crystal; symmetry; system; theory; remark; (0/-) level relative to the valence band maximum [eV]
La₄AlSiTe₇; C222₁; Mg_La center; ML-HSE06; further charges may be stable; 0.25
SiS₂; P3̄m1; F_S center; ML-DD-RSH-CAM; further charges may be stable; 2.46
NaGdMo₂O₈; I4̄; C_O center; ML-HSE06; further charges may be stable; 3.55
CsNbB₂O₆; Pmn2₁; Hᵢ center; ML-HSE06; further charges may be stable; 4.33